Learned estimates of DFT results for materials that may not exist (not calculations):

ML-r2SCAN meta-GGA gives orthorhombic Nd2PdPb in Pnma a transverse sound speed of 1.6 km/s.